Estimates for ideal, clean interfaces

- Pb(001)/KCl(001) interface: ML-predicted r2SCAN+rVV10 (remark: this method failed a lab check: a work of adhesion's change between two substrates) W_sep 0.23 J m⁻²
- Ta(110) on CeO2(111) (fluorite structure): ML-predicted r2SCAN+rVV10 (remark: this method failed a lab check: a work of adhesion's change between two substrates) W_sep 3.17 J m⁻²